Approximate values from a learned model for materials that may not exist:

Task: estimate the ML-HSE06 result for Tl$_{3}$AgMo$_{4}$O$_{14}$ (space group R3m, rhombohedral).
Answer: estimated VBM–CBM gap 3.2 eV

Task: estimate the ML-r2SCAN+rVV10 result for amorphous Cr73Zr20Sc7 oxide (remark: a learned potential made the glass).
Answer: formation energy per atom (E$_{form}$) -2.5 eV/atom

Task: estimate the ML-r2SCAN+rVV10 result for In$_{2}$Bi$_{2}$Te$_{5}$ (space group P-3m1, trigonal).
Answer: ΔH$_{f}$ -0.3 eV/atom

Task: estimate the ML-r2SCAN+U result for Ni$_{3}$IrO$_{5}$ (space group Pmn2$_{1}$, orthorhombic).
Answer: ΔH$_{f}$ -1.1 eV/atom

Q: What does ML-r²SCAN give for C$_{28}$H$_{22}$N$_{2}$Nd$_{2}$O$_{18}$ (space group P-1, triclinic)?
A: The direction-averaged coefficient of linear thermal expansion (CLTE) at room temperature is 14 10⁻⁶/K.

Q: What does ML-r2SCAN+rVV10 give for K$_{5}$TlF$_{6}$ (space group C2/m, monoclinic)?
A: The electron effective mass m* is 1.3 m0.

Task: estimate the ML-r2SCAN with HSE06 band edges result for TiS on Si(110), with segregated B (remark: this method failed a lab check).
Answer: E$_{c}$ − E$_{F}$ at the interface 0.5 eV

Task: estimate the ML-r2SCAN+rVV10 result for CoRhSb$_{6}$ (space group C2/m, monoclinic) (remark: without LO-TO splitting).
Answer: top zone-centre optical mode 253 cm^-1

Q: What does ML-r²SCAN give for the (201) surface of CaTi2O5 (space group Pbam)?
A: The IP is 6.5 eV.

Q: What does ML-r²SCAN give for crystalline HfMgN$_{2}$/a-HfO$_{2}$ (remark: a learned potential made the glass)?
A: The work of adhesion W$_{ad}$ for rigid separation is 2.4 J m⁻².

Q: What does ML-r²SCAN give for amorphous Ir39Si35La26 oxide (remark: a learned potential made the glass)?
A: The static k value is 13.

Q: What does ML-r²SCAN give for Zr3Ir on amorphous Al2O3 (remark: a learned potential made the glass; this method failed a lab check)?
A: The Φ$_{m}$,eff is 3.6 eV.

Task: estimate the ML-r²SCAN result for a (114)-oriented surface of Na$_{2}$S$_{3}$O$_{7}$ (space group P-1, triclinic).
Answer: IP 6.6 eV

Task: estimate the ML-r2SCAN+rVV10 result for amorphous Ni73Sr19B8 oxynitride with 39% N (remark: a learned potential made the glass).
Answer: formation energy per atom (E$_{form}$) -1.1 eV/atom

Q: What does ML-r2SCAN+rVV10 give for a (0001)-oriented surface of ScH$_{2}$I (space group P-3m1, trigonal)?
A: The IP is 5.0 eV.

Task: estimate the ML-HSE06 result for FeAs$_{3}$(PO$_{4}$)$_{6}$ (space group R3, rhombohedral).
Answer: estimated VBM–CBM gap 3.3 eV

Q: What does ML-HSE06 give for C12H28BrN (space group I-4)?
A: The high-frequency dielectric constant ε$_{∞}$ is 2.5.

Task: estimate the ML-r2SCAN+rVV10 result for amorphous Hf60Mg21Si19 oxide (remark: a learned potential made the glass).
Answer: formation energy per atom (E$_{form}$) -3.5 eV/atom

Q: What does ML-r²SCAN give for Sc$_{4}$IrGa$_{12}$ (space group Im-3m, cubic)?
A: The bare plasma frequency ω$_{pl}$ is 3.7 eV.

Q: What does ML-r2SCAN+rVV10 with HSE06 band edges give for the niobium (110)–boron oxide (01−11) (trigonal boria structure) interface?
A: The E$_{c}$ − E$_{F}$ at the interface is 3.2 eV.

Q: What does ML-r²SCAN give for Ca$_{3}$Fe$_{2}$Zn (space group P4/mmm, tetragonal)?
A: The bare plasma frequency ω$_{pl}$ is 3.4 eV.

Q: What does ML-r²SCAN give for a dilute Bi impurity in bcc tantalum metal?
A: The solution energy relative to the elemental solute is 0.7 eV.

Task: estimate the ML-r2SCAN with HSE06 band edges result for the point defect $\mathrm{Li_{Mg}}$ in magnesium carbonate (MgCO$_{3}$) (space group R-3c, rhombohedral) (under the most favorable growth conditions for the defect) (remark: further charges may be stable).
Answer: defect formation energy E^f for a mid-gap Fermi level -0.4 eV

Task: estimate the ML-r2SCAN+rVV10 with HSE06 band edges result for the point defect $\mathrm{V_{N}}$ in C$_{4}$H$_{7}$FN$_{2}$Rb$_{2}$O$_{4}$S (space group Imma, orthorhombic) (remark: further charges may be stable).
Answer: ε(+/0) − E$_{v}$ 1.4 eV